Estimated by a model fitted to DFT

{"formula": "wurtzite ZnO", "case": "Mn in an interstitial position adjacent to C in an interstitial position", "xc": "surrogate HSE06 hybrid DFT", "binding energy (positive if they attract) (between neutral defects) [eV]": 0.93}
{"formula": "monoclinic Ga2O3", "case": "Si substituting for Ga adjacent to Mo substituting for Ga", "xc": "ML-HSE06 hybrid DFT", "binding energy (positive if they attract) (Mo_Ga(+1) + Si_Ga(+1) → Mo_Ga–Si_Ga(+2)) [eV]": -0.33}
{"formula": "alpha-quartz SiO2", "sg": "P3_221, no. 154", "case": "Sc substituting for Si adjacent to P substituting for O", "xc": "ML-estimated HSE06 hybrid DFT", "binding energy (positive if they attract) (P_O(+1) + Sc_Si(-1) → P_O–Sc_Si(0)) [eV]": 1.86}
{"formula": "α-Al2O3", "sg": "R-3c, no. 167", "case": "Li substituting for Al adjacent to La substituting for Al", "xc": "ML-estimated HSE06 hybrid DFT", "binding energy (positive if they attract) (La_Al(0) + Li_Al(+1) → La_Al–Li_Al(+1)) [eV]": 1.62}